These calculated values have been blurred a little, so none is exact

formula & space group & case & functional & remark & result \\
\hline
ZnS & F-43m & mobile interstitial Ta, q = +2, zinc-blende, unpaired electrons: 3 & approximate r2SCAN & If the spin changes on the way, to 1 unpaired electrons, the barrier in r2SCAN could be as low as 1.21 eV; If the spin changes on the way, to 1 unpaired electrons, the barrier in HSE06 could be as low as 1.48 eV & kinetic barrier to long-range diffusion (in all three dimensions) 1.11 eV \\
Y3Al5O12 & - & diffusing C interstitials, q = -2, garnet & approximate HSE06 & - & diffusion barrier (in all three dimensions) 1.8 eV \\
BeO & - & S atom at an interstitial site, q = -2, wurtzite & approximate HSE06 & - & energy barrier for diffusion (excluding formation) (in all three dimensions) 3.87 eV \\
YOF & - & Ca(Y) diffusing via V(Y) with charge -4, rhombohedral & approximate HSE06 & The guest and the vacancy have formal charges of one sign, so they may repel, and be kept together only by the definition & hopping barrier for long-range diffusion (within the (0 0 1) plane) 3.35 eV \\